Surrogate-model predictions

ML-r2SCAN+rVV10 run on tetragonal Ta₂Ni(110) on tetragonal lithium hydroxide (001) (remark: this method failed a lab check: work of separation) finished: interface separation energy = 1.16 J/m^2
ML-r2SCAN+rVV10 run on lithium(110) coating on rock salt-type titanium nitride (110) (remark: this method has passed no lab check, and failed one on pairs that react) finished: work of interfacial separation per unit area = 2.37 J/m^2
ML-r2SCAN+rVV10 run on NaCl-type lutetium nitride (100) on cubic copper(I) bromide (110) finished: interface separation energy = 0.94 J/m^2
ML-r2SCAN+rVV10 run on lead(001) coating on Ti-terminated aluminium diboride-type titanium diboride (0001) (remark: this method has passed no lab check, and failed one on pairs that react) finished: work of interfacial separation per unit area = 2.75 J/m^2
ML-r2SCAN+rVV10 run on orthorhombic iridium monosilicide (101) on hexagonal molybdenum diselenide (0001) (remark: this method failed a lab check: work of separation) finished: interface separation energy = 0.52 J/m^2
ML-r2SCAN+rVV10 run on cubic titanium nitride (100) on cubic hafnium carbide (100) finished: interface separation energy = 1.38 J/m^2
ML-r2SCAN+rVV10 run on face-centered cubic palladium(100) on cubic trimolybdenum silicide (100) finished: interface separation energy = 4.47 J/m^2
ML-r2SCAN+rVV10 run on hexagonal YCu₅(10-10) on α-B₆O(01-12) (remark: this method failed a lab check: work of separation) finished: interface separation energy = 3.56 J/m^2
ML-r2SCAN+rVV10 run on hexagonal Ru₇B₃(10-10) on hexagonal tungsten mononitride (0001) finished: interface separation energy = 6.26 J/m^2
ML-r2SCAN+rVV10 run on delafossite PtCoO₂(01-12) on orthorhombic SrSn(001) finished: interface separation energy = 1.61 J/m^2
ML-r2SCAN+rVV10 run on Fm-3m ZrO2(110) on P-1 In4Sn3O12(001) finished: interface separation energy = 1.78 J/m^2
ML-r2SCAN+rVV10 run on magnesium(0001) coating on Ta-terminated tantalum nitride (0001) (tungsten carbide type) (remark: this method has passed no lab check, and failed one on pairs that react) finished: work of interfacial separation per unit area = 2.94 J/m^2
ML-r2SCAN+rVV10 run on tetragonal Si₃Ge(210) [diamond structure (310)] on tetragonal barium molybdate (001) finished: interface separation energy = 0.91 J/m^2
ML-r2SCAN+rVV10 run on α-Ti₃AlC₂(0001) on monoclinic zinc pyrovanadate (110) (remark: this method failed a lab check: work of separation) finished: interface separation energy = 4.29 J/m^2
ML-r2SCAN+rVV10 run on hexagonal Ti₃Se₄(10-10) on cubic LiZn(111) finished: interface separation energy = 1.22 J/m^2
ML-r2SCAN+rVV10 run on I41/amd Mo2N(001) on I4/mmm WSi2(001) finished: interface separation energy = 3.4 J/m^2